Estimated by a model fitted to DFT

crystal, functional, remark, W_sep [J/m^2]
Th(100)/GaP(100), ML-r2SCAN+rVV10, this method failed a lab check: work of separation, 3.29
ScGe(111)/BaMg2Sb2(0001), ML-r2SCAN+rVV10, this method failed a lab check: work of separation, 1.01
Cr3C2(001)/Sc2C(01-11), ML-r2SCAN+rVV10, -, 3.44
TbHg(100)/TbNiSb(110), ML-r2SCAN+rVV10, this method failed a lab check: work of separation, 2.08